Rough figures, taken from calculations and perturbed at random.

With exchange and correlation described by approximate r2SCAN, the migration barrier ΔEm in all three dimensions (upper limit) for Pd_i migration in zircon-type hafnium orthosilicate (+2 charge state) is about 2.50 eV.
System: F_i migration in rhombohedral lanthanum aluminum oxide (+1 charge state) (remark: r2SCAN's barrier changed by +0.34 eV from the smaller supercell to the larger, so it may not be converged in the cell's size; At the highest saddle the closed shell isn't the lowest electronic state); functional: approximate r2SCAN; migration barrier ΔEm in all three dimensions (upper limit): about 2.06 eV.
The migration barrier ΔEm in all three dimensions (upper limit) for Cr_i migration in wurtzite aluminum nitride (neutral) (remark: At the highest saddle the closed shell isn't the lowest electronic state; If the spin changes on the way, to 4 unpaired electrons, the barrier in r2SCAN could be as low as 1.31 eV; If the spin changes on the way, to 4 unpaired electrons, the barrier in HSE06 could be as low as 1.23 eV; If the spin changes on the way, to 2 unpaired electrons, the barrier in r2SCAN in the smaller cell could be as low as 1.58 eV), according to approximate r2SCAN, is 3.76 eV.
For Mg_i migration in wurtzite zinc(II) oxide (+2 charge state), the migration barrier ΔEm in all three dimensions (upper limit) at the approximate r2SCAN level of theory is about 0.84 eV.
Applied to Pt_i migration in rhombohedral yttrium oxyfluoride (neutral), approximate r2SCAN gives the migration barrier ΔEm in all three dimensions (upper limit) as 1.97 eV.
For V_As-mediated S_As diffusion in ordered zinc blende InGaAs2 (+2 charge state) (remark: The search reached its limit of time before it had tried every likely hop, so a lower path is likelier than usual; The guest and the vacancy have formal charges of one sign, so they may repel, and be kept together only by the definition), the upper bound on the migration barrier in the (0 0 1) plane at the approximate r2SCAN level of theory is 2.3 eV.
The predicted migration barrier ΔEm in all three dimensions (upper limit) for V_Ta-mediated Ge_Ta diffusion in WC-type tantalum mononitride, using approximate r2SCAN, is 4.29 eV.
Approximate r2SCAN puts the migration barrier ΔEm in all three dimensions (upper limit) for Ni_i migration in ordered zinc blende InGaAs2 (+1 charge state, unpaired electrons: 1) (remark: The search reached its limit of time before it had tried every likely hop, so a lower path is likelier than usual) at 0.49 eV.
What does approximate r2SCAN give for the migration barrier ΔEm in all three dimensions (upper limit) of Fe_i migration in wurtzite beryllia (neutral, unpaired electrons: 2)? 0.50 eV.
According to approximate r2SCAN, the migration barrier ΔEm in all three dimensions (upper limit) for Si_i migration in ordered zinc blende InGaAs2 (+2 charge state) equals 1.4 eV.
If approximate r2SCAN is used for W_i migration in β-gallia (+6 charge state) (remark: r2SCAN's barrier changed by +0.30 eV from the smaller supercell to the larger, so it may not be converged in the cell's size; The r2SCAN search in 90 sites also met a path whose top is at only about 1.7 eV), the resulting migration barrier ΔEm in all three dimensions (upper limit) is 4.68 eV.
Checked the approximate r2SCAN migration barrier ΔEm in all three dimensions (upper limit) for V_Ti-mediated Ga_Ti diffusion in rutile titania (-5 charge state) (remark: The guest and the vacancy have formal charges of one sign, so they may repel, and be kept together only by the definition) and got about 1.44 eV.
For the upper bound on the migration barrier in the (2 0 -1) plane of Ru_i migration in θ-aluminium oxide (+1 charge state, unpaired electrons: 1), approximate r2SCAN yields 2.2 eV.
The approximate r2SCAN value of the migration barrier ΔEm in all three dimensions (upper limit) for Al_i migration in polar orthorhombic hafnium dioxide (+3 charge state) (remark: 1 of the search's elastic bands or relaxations gave no result, which could hide a lower path) is about 3.8 eV.
With approximate r2SCAN, the migration barrier ΔEm in all three dimensions (upper limit) for Ca migration by the interstitial mechanism in HfO2 (P21/c, monoclinic, charge +2) is about 2.75 eV.
